# Estimates from a network trained on simulations

Crystal	Space group	Theory	Result
FeY3Ca	Pm-3m	ML-r2SCAN meta-GGA	plasma energy 2.3 eV
In2Rh4YBa	P-6m2	ML-r2SCAN meta-GGA	plasma energy 3.4 eV
Ba3Sn2Bi2	C2/m	ML-r²SCAN+rVV10	plasma energy 2.1 eV
YGa4SnPd9Pt9	R-3m	ML-r2SCAN meta-GGA	plasma energy 3.3 eV
Fe3SiPt	P21/c	ML-r2SCAN meta-GGA	plasma energy 3.8 eV
Ru2CuInSr8	P-1	ML-r2SCAN meta-GGA	plasma energy 1.7 eV
Sc4P2AsTe	P2/m	ML-r²SCAN+rVV10	plasma energy 3.6 eV
Cu2Pd2H	Cmce	ML-r2SCAN meta-GGA	plasma energy 5.5 eV
CaRhGeSi2	P422	ML-r2SCAN meta-GGA	plasma energy 3.8 eV
La2Zn2Ga	Cmmm	ML-r2SCAN meta-GGA	plasma energy 3.9 eV
Sn2Zn2CaBa	P-3m1	ML-r2SCAN meta-GGA	plasma energy 1.5 eV
In3AuRh4	P4/mmm	ML-r2SCAN meta-GGA	plasma energy 4.1 eV
La3Ba3Cs2	Pmma	ML-r2SCAN meta-GGA	plasma energy 1.3 eV
Zr4MgTe8	Pc	ML-r²SCAN+rVV10	plasma energy 2.1 eV
Ga2CuPt4Fe	P4/mmm	ML-r2SCAN meta-GGA	plasma energy 5.4 eV
PtPdZrSc	Pmmn	ML-r2SCAN meta-GGA	plasma energy 4.3 eV
ZnGe4Rh	I4mm	ML-r²SCAN, from the Fermi surface	mean intraband plasma frequency 4.6 eV
Cr3Os4Ge	I4/mmm	ML-r2SCAN meta-GGA	plasma energy 3.2 eV
Ca2La7Zn8Ga3Pd2	Cmc21	ML-r2SCAN meta-GGA	plasma energy 1.9 eV
Pd9Fe2Cr	P4/mmm	ML-r²SCAN, from the Fermi surface	mean intraband plasma frequency 4.2 eV
Pd14Ni7Hf8	P-6m2	ML-r2SCAN meta-GGA	plasma energy 2.5 eV
Ag8RbCsCl14	Pm	ML-r²SCAN+rVV10	plasma energy 1.5 eV
Cu4Ca2AsP3	P-4m2	ML-r2SCAN meta-GGA	plasma energy 4.6 eV
Sc2AsSe	P63/mmc	ML-r2SCAN meta-GGA	plasma energy 3.6 eV